Surrogate-model predictions

monoclinic HfO2, phosphorus atom occupying a hafnium site paired with a Re_Hf substitution
functional: surrogate HSE06
binding energy (positive if they attract) (P_Hf(+1) + Re_Hf(0) → P_Hf–Re_Hf(+1)): 0.27 eV

4H-SiC, pair made of Ti substituting for Si and interstitial vanadium
functional: estimated HSE06
binding energy (positive if they attract) (Ti_Si(0) + vanadium_i(0) → Ti_Si–vanadium_i(0)): 1.07 eV